{"formula": "Sr2YSbO6", "sg": "P21/c", "case": "Hf on Y's site, in the growth that favours it most", "xc": "ML-r2SCAN with HSE06 band edges", "remark": "further charges may be stable", "defect formation energy with E_F halfway between the VBM and CBM [eV]": -0.43}